ML estimates.

Compound, Symmetry, Method, Predicted band gap with spin-orbit coupling [eV]
Al₂HfPt₃, P3̄m1, ML-r²SCAN, 0.00